# Surrogate-model predictions for materials that may not exist

We ran ML-DFT (r2SCAN) on a neutral vacant Cu site in copper zinc silicon sulfide (Pmn2₁) (Cu-rich growth conditions) and found that its formation energy before relaxation is 0.68 eV.